LiZrIrSi in F$\bar{4}$3m, no. 216 by ML-r²SCAN -> conduction-band effective mass 1.15 m_0
magnesium indium oxide in P$\bar{1}$, no. 2 by ML-GW (G0W0@r2SCAN) -> predicted electronic band gap 3.65 eV
Cr$_2$FeTeS$_3$ (001) in P2$_1$, no. 4 by ML-r²SCAN -> DFT-r2SCAN HCOO adsorption energy -1.23 eV
Ca2La4Fe3Co6 in C2/m by ML-r²SCAN -> shear modulus 19.6 GPa
Y2Si3O9 in P63/m, (10-10) surface by ML-r²SCAN -> surface energy γ 1.15 J/m^2
amorphous Si5Te39Sb56 by ML-r2SCAN with HSE06's shift (remark: a learned potential made the glass; this method failed a lab check) -> predicted Tauc bandgap E$_g$ 0.46 eV
Zn$_4$Ta$_2$O$_9$ in P$\bar{1}$, no. 2 by ML-r²SCAN -> K$_0$ 150 GPa
MoTcO$_4$ in P$\bar{4}$2$_1$m, no. 113 by ML-HSE06 -> predicted electronic band gap 0.94 eV
tungsten (110) (Im$\bar{3}$m)/arsenic pentoxide (100) (P2$_1$2$_1$2$_1$), fit 2 by ML-r2SCAN+rVV10 (remark: this method failed a lab check) -> W$_{sep}$ 4.17 J/m^2
Ni$_3$Be on a-Al$_2$O$_3$, with 2 interfacial O atoms per nm² by ML-r²SCAN (remark: a learned potential made the glass) -> unrelaxed interfacial separation energy per unit area 2.17 J/m^2
MgSc$_{10}$Bi$_3$Sb$_3$Se in Pc, no. 7 by ML-r²SCAN -> plasma energy 1.81 eV
Y$_3$Al on a-ZrO$_2$ by ML-r²SCAN (remark: a learned potential made the glass; this method failed a lab check) -> effective work function (EWF) 3.57 eV
oxygen in P3$_1$21, no. 152, nitrogen on a lattice site by ML-r2SCAN+rVV10 with HSE06 band edges (remark: further charges may be stable) -> (-1/0) charge transition level above the VBM 2.74 eV
Ba$_2$CoAs$_2$ in Ibam, no. 72 by ML-HSE06 -> high-frequency dielectric constant 9.0
Mg–Ta–Si–Sc–O–N glass (12.1 at.% Mg, 11.7 at.% Ta, 10.5 at.% Si, 6.1 at.% Sc, 35.8 at.% O and 23.8 at.% N) by an ML model of a learned potential -> density ρ 5.10 g/cm^3
Si–La–Ta–O–N glass (14.1 at.% Si, 11.2 at.% La, 10.8 at.% Ta, 47.2 at.% O and 16.6 at.% N) by an ML model of a learned potential -> density ρ 5.72 g/cm^3
NaLi2CrF6 in R3 by ML-r2SCAN+U (remark: without LO-TO splitting) -> highest phonon wavenumber at q = 0 (without LO–TO splitting) 583 1/cm
Sn–In–Si–O glass (17 at.% Sn, 12.8 at.% In, 5.7 at.% Si and 64.5 at.% O) by ML-r2SCAN+rVV10 (remark: a learned potential made the glass) -> E 109 GPa
Ni$_2$Tl$_2$Ga in P$\bar{3}$m1, no. 164 by ML-r²SCAN -> plasma energy 5.18 eV
GaHfTe glass (atomic ratio Ga:Hf:Te = 46:11:43) by ML-r²SCAN (remark: a learned potential made the glass) -> static dielectric constant 18.0
potassium hydride (100) (Fm$\bar{3}$m)/manganese dioxide (110) (P4$_2$/mnm) heterojunction by ML-r2SCAN+rVV10 with HSE06 band edges -> valence-band offset (film minus the substrate) 1.01 eV
YMg (110) (Pm$\bar{3}$m)/ruthenium (0001) (P6$_3$/mmc), fit 4 by ML-r2SCAN+rVV10 (remark: this method failed a lab check) -> W$_{sep}$ 3.65 J/m^2
YMg$_3$Sb$_2$P$_7$ in P2$_1$/c, no. 14, phosphorus on the yttrium site by ML-DD-RSH-CAM (remark: further charges may be stable) -> (-1/0) charge transition level above the VBM 1.30 eV
AgH$_3$F$_5$O$_3$S in P$\bar{1}$, no. 2, silver vacancy hopping, ion charge: 1, path: the easiest by ML-HSE06 on a learned potential's paths -> migration barrier 0.94 eV
Nb4Co2NiGe3B4 in Pmma by ML-PBEsol -> bulk resistivity at room temperature 45.1 μΩ-cm
Cu$_2$ZnSnSeS$_3$ in P1, no. 1, manganese substitutional on zinc by ML-HSE06 (remark: further charges may be stable) -> (0/+1) charge transition level above the VBM 0.01 eV
Cu3Se2 on c-BN(001) by ML-r2SCAN with HSE06 band edges (remark: this method failed a lab check) -> Schottky barrier to the conduction band 3.58 eV
Cr$_2$Pt$_9$Au in P4/mmm, no. 123 by ML-r²SCAN -> shear modulus 78 GPa
In$_4$O$_3$ in Pnnm, no. 58, interstitial oxygen (O$_{i}$) diffusion, path: the easiest by ML-HSE06 on a learned potential's paths -> migration barrier 0.91 eV
strontium hafnium sulfide in I4/mmm, no. 139 by ML-HSE06 -> high-frequency dielectric constant 6.79
SrMo$_4$O$_8$(PO$_4$)$_2$ in I$\bar{4}$2m, no. 121, for T = 300 K by ML-r2SCAN+U -> lattice thermal conductivity without isotope scattering 2.58 W/m-K
AgCrHfSe$_4$ (001) in Imma, no. 74 by ML-r²SCAN -> ionization potential (IP) 5.57 eV